# Machine-learning estimates for possibly hypothetical materials (not first-principles results)

1. Sc2Mn24Zn5Au4 [P4/mmm]: ML-DFT-HSE06 estimated electronic band gap 0.0 eV
2. Rb3Ba2Na3Ca4As6 [P4mm]: ML-DFT-HSE06 estimated electronic band gap 1.7 eV
3. LaMo2O6 [P-31m]: ML-DFT-HSE06 estimated electronic band gap 0.9 eV
4. Li2Al3AgSe2S4 [P-1]: ML-DFT-HSE06 estimated electronic band gap 3.7 eV
5. Li3ScTi4Ir2Ni3Ge5 [P1]: ML-DFT-HSE06 estimated electronic band gap 1.2 eV
6. CdIn3GaSnP6 [I-4]: ML-DFT-HSE06 estimated electronic band gap 1.4 eV
7. CaMnCu2Ag2I8 [P-42m]: ML-DFT-HSE06 estimated electronic band gap 3.1 eV
8. PbZrO4 [P21212]: ML-DFT-HSE06 estimated electronic band gap 2.8 eV
9. SrIr2Cu2 [P3221]: ML-GW (G0W0 from r²SCAN) estimated electronic band gap 0.3 eV
10. NaO2 [R-3m]: ML-DFT-HSE06 estimated electronic band gap 1.7 eV
11. BaP2 [P21/c]: ML-GW (G0W0 from HSE06) estimated electronic band gap 1.4 eV
12. Eu2Cu(BrO4)2(NbO3)2 [P-1]: ML-DFT-HSE06 estimated electronic band gap 2.2 eV
13. K4Al4Sn12Ge7 [P-43n]: ML-DFT-HSE06 estimated electronic band gap 0.9 eV
14. Sc2TcO5 [C2/c]: ML-DFT-HSE06 estimated electronic band gap 2.9 eV
15. NaBaFe2Cl9 [C2]: ML-DFT-HSE06 estimated electronic band gap 3.5 eV
16. Sr4Ag2P2SeS [P-3m1]: ML-DFT-HSE06 estimated electronic band gap 1.3 eV
17. Sr2SiSeO6 [P63]: ML-DFT-HSE06 estimated electronic band gap 5.2 eV
18. Ca2Ir3PdSb4 [P-4m2]: ML-DFT-HSE06 estimated electronic band gap 0.0 eV
19. C6H6FNO2S [Cc]: ML-DFT-HSE06 estimated electronic band gap 5.2 eV
20. Sc3Mn2TeRh [P4/m]: ML-DFT-HSE06 estimated electronic band gap 0.0 eV
21. CsK2Na2TlI6 [Cm]: ML-DD-r²SCANH estimated electronic band gap 5.1 eV
22. Ba4PuRh3O12 [C2/m]: ML-DFT-HSE06 estimated electronic band gap 1.1 eV
23. LiSnON [Pmc21]: ML-DFT-HSE06 estimated electronic band gap 2.4 eV
24. TlAmSe2 [R-3m]: ML-DFT-HSE06 estimated electronic band gap 0.2 eV